Within ML-r2SCAN+rVV10, Os(0001) on LiYF4(112) (scheelite structure) (remark: this method failed a lab check) is found to have a work of separation of 0.59 J/m².
non-crystalline SiAlON (38.4 at.% Si, 4.3 at.% Al, 5.7 at.% O and 51.6 at.% N) was studied in ML-r2SCAN+rVV10 (remark: a learned potential made the glass), where its Young's modulus equals 244 GPa.
a Pm-3m SmRh(110) contact on Im-3 IrAs3(110), lattice match 3 was studied in ML-r2SCAN+rVV10 with HSE06 band edges (remark: this method failed a lab check; 4f levels left out), where its electron barrier equals 1.01 eV.
monolayer Bi2Te3 on Td-WTe2 was studied in ML-r2SCAN+rVV10, where its unrelaxed work of separation equals 0.25 J/m².
Sb3IrW6Se11 [Ccc2] was studied in ML-HSE06, where its electronic permittivity equals 13.7.
CuAu(101) in contact with Ga2O3(01−12) (corundum type) was studied in ML-r2SCAN+rVV10 with HSE06 band edges, where its electron barrier equals 1.52 eV.
Within ML-r2SCAN+rVV10, quasi-harmonic to first order, TaVSbTe6 [P2] is found to have a mean linear thermal expansion at 300 K by r2SCAN of 13.2 10⁻⁶/K.
Within ML-r2SCAN, amorphous SiO2/HfO2 with an oxide layer of Si, at 10.9×10¹⁴ cations/cm² (remark: a learned potential made the glass; this method failed a lab check; the HfO2 is largely crystalline) is found to have a threshold shift of -0.112 V.